Estimated by a model fitted to DFT

crystal	functional	work of separation [J/m²]
CdO(100) deposited on K2S3(010)	surrogate r2SCAN+rVV10	0.6